Estimated by a model fitted to DFT

## 4H-silicon carbide, Cl_C–Cr_i complex
surrogate hybrid DFT (HSE06) results
pair binding energy (energy cost of separating the pair) for (Cl_C-Cr_i)^{•} from Cl_C^{•} + Cr_i^{×}: 1.51 eV

## monoclinic hafnium oxide, Na_Hf–W_Hf complex
ML-predicted hybrid DFT (HSE06) results
remark: shallow levels aren't counted
(-3/-2) level relative to the valence band maximum: 4.28 eV